Machine-learning estimates, not calculations

ML-predicted r²SCAN+rVV10 predicts that Cr3C2(001) (Pnma)/MgSe(100) (Fm-3m) (remark: this method failed a lab check: work of separation) has a separation work of 1.7 J m⁻².

ML-predicted r²SCAN+rVV10 predicts that CuPd(110) on MoN-ended MoN(11−20) (δ-MoN structure) (remark: this method has passed no lab check, and failed one on pairs that react) has an ideal work of separation (W_sep) of 3.2 J m⁻².